triclinic Fe2YCsBr8 [P-1] by ML-r2SCAN+U+rVV10 shifted to the HSE06 gap → refractive index at a wavelength of 589 nm 1.88